Learned estimates of DFT results for materials that may not exist (not calculations)

## crystalline AlAg on amorphous HfO2
ML-r2SCAN results
remark: a learned potential made the glass; this method failed a lab check
effective work function: 3.56 eV

## Zn3Os on an a-HfO2 substrate
ML-r2SCAN results
remark: a learned potential made the glass; this method failed a lab check
effective work function: 3.75 eV

## crystalline molybdenum monocarbide on an a-SiO2 substrate
ML-r2SCAN results
remark: a learned potential made the glass; this method failed a lab check
effective work function: 4.18 eV

## Ag3Zr on amorphous ZrO2 with 2 O/nm² between them
ML-r2SCAN results
remark: a learned potential made the glass; this method failed a lab check
effective work function: 3.85 eV

## AlLu on amorphous HfO2
ML-r2SCAN results
remark: a learned potential made the glass; this method failed a lab check
effective work function: 3.35 eV

## W3Ni on an a-SiO2 substrate
ML-r2SCAN results
remark: a learned potential made the glass; this method failed a lab check
effective work function: 4.24 eV

## Re3Al on an a-ZrO2 substrate
ML-r2SCAN results
remark: a learned potential made the glass; this method failed a lab check
effective work function: 3.97 eV

## SbTi on amorphous Al2O3
ML-r2SCAN results
remark: a learned potential made the glass; this method failed a lab check
effective work function: 4.20 eV